{"formula": "Ac2H4Se", "sg": "R-3m, rhombohedral", "xc": "ML-r2SCAN", "estimated band gap [eV]": 3.1}
{"formula": "Ac(CN2)I", "sg": "P21/m, monoclinic", "xc": "ML-r2SCAN", "estimated band gap [eV]": 4.0}
{"formula": "Be2Mn2Al3Gd5Se16", "sg": "P2/m, monoclinic", "xc": "ML-r2SCAN", "estimated band gap [eV]": 1.3}
{"formula": "Ag3MgI3", "sg": "C2/m", "xc": "ML-r2SCAN+rVV10", "estimated band gap [eV]": 1.1}
{"formula": "BaCaNb2O6", "sg": "Pmn21", "xc": "ML-r2SCAN", "estimated band gap [eV]": 0.0}
{"formula": "DyAlB4", "sg": "Immm", "xc": "ML-r2SCAN", "remark": "4f levels left out", "estimated band gap [eV]": 0.0}
{"formula": "Ca6N3HBr2", "sg": "P-3m1, trigonal", "xc": "ML-r2SCAN+rVV10", "estimated band gap [eV]": 2.7}
{"formula": "CaPt2Al5", "sg": "Immm", "xc": "ML-r2SCAN", "estimated band gap [eV]": 0.0}
{"formula": "Cs3ReO5", "sg": "Cmcm, orthorhombic", "xc": "ML-r2SCAN", "estimated band gap [eV]": 3.0}
{"formula": "ErCaAl", "sg": "C2/m, monoclinic", "xc": "ML-r2SCAN", "remark": "4f levels left out", "estimated band gap [eV]": 0.0}
{"formula": "ZrPdCuIn", "sg": "F-43m, cubic", "xc": "ML-r2SCAN", "estimated band gap [eV]": 0.0}
{"formula": "Np6MnVO20", "sg": "P-1", "xc": "ML-r2SCAN+U", "estimated band gap [eV]": 0.9}
{"formula": "La2NpS", "sg": "R-3m", "xc": "ML-r2SCAN+rVV10", "estimated band gap [eV]": 0.0}
{"formula": "ZnPb2O5", "sg": "R-3, rhombohedral", "xc": "ML-TASK", "estimated band gap [eV]": 0.6}
{"formula": "Gd3NbO7", "sg": "P21, monoclinic", "xc": "ML-r2SCAN", "estimated band gap [eV]": 3.4}
{"formula": "Ca3Pd4P4", "sg": "Pmmm", "xc": "ML-r2SCAN", "estimated band gap [eV]": 0.0}